Estimates only: a machine-learned model predicted what each named method would give, and no value below is a calculation or measurement. Some random noise has been added.

With the surrogate HSE06 hybrid DFT functional, the binding energy (positive if they attract) (between neutral defects) for the lanthanum-lithium pair (La_Si–Li_i) in zincblende SiGe (F-43m, modeled as an ordered alloy) works out to 2.0 eV.
Q: What is the surrogate HSE06 hybrid DFT interstitial detachment energy (cost of moving the added interstitial far from the cluster, all species neutral) for the Co_i defect added to a vacant site bordered by two Si in substitutional positions in diamond-cubic Ge? A: 3.7 eV.
The table lists the surrogate HSE06 hybrid DFT interstitial binding energy (relative to the existing neutral cluster and a distant neutral interstitial, positive if bound) for the Mg4V complex in Si (silicon) with an extra fluorine atom between lattice sites attached as about 4.56 eV.
Modelling the complex formed when an interstitial oxygen atom joins the vacancy-centred SiV cluster in α-germanium with surrogate HSE06 hybrid DFT, one finds that the capture energy (drop in energy on adding one neutral interstitial to the neutral cluster) is 2.5 eV.
